Machine-learning estimates, not calculations

{"formula": "hafnon, HfSiO4", "case": "Sr_Hf-V_Hf pair", "xc": "ML-HSE06", "binding energy (positive if they attract) (between neutral defects) [eV]": 1.96}
{"formula": "romarchite (SnO)", "case": "In on Sn's site next to Li on Sn's site", "xc": "ML-HSE06", "E_B (neutral) [eV]": 0.18}